Neural-network predictions for materials that may not exist (not simulated directly).

When AuZr2O5 [C2/c] is calculated with ML-r2SCAN+rVV10, the phonon contribution to the Helmholtz free energy (T = 600 K) is -64 meV/atom. When Nb4Ni4Ta7 [I4/mmm] is calculated with ML-r2SCAN, the phonon contribution to the Helmholtz free energy (T = 600 K) is -164 meV/atom. We ran ML-r2SCAN+U on Na2Mn2TlIn3F12 [P3] and found that its phonon contribution to the Helmholtz free energy (T = 600 K) is -148 meV/atom. We ran ML-r2SCAN on ordered TlAgSe0.6S0.4 [Pc] and found that its phonon contribution to the Helmholtz free energy (T = 600 K) is -282 meV/atom. When filled skutterudite YRu4P12 is calculated with ML-r2SCAN, the phonon contribution to the Helmholtz free energy (T = 600 K) is -70 meV/atom. We ran ML-r2SCAN on Mg2SiB48C2 [C222] and found that its phonon contribution to the Helmholtz free energy (T = 600 K) is 87 meV/atom. We ran ML-r2SCAN on Au3Al [Pmmn] and found that its phonon contribution to the Helmholtz free energy (T = 600 K) is -237 meV/atom. When Li2MgGeO4 [Pc] is calculated with ML-r2SCAN, the phonon contribution to the Helmholtz free energy (T = 600 K) is -12 meV/atom.